Surrogate-model predictions

Compound & Theory & Work of separation per unit area [J/m2] \\
\hline
R-3m Bi(01-12) on P41212 Ti5Si4(001) & estimated r2SCAN+rVV10 & 2.01 \\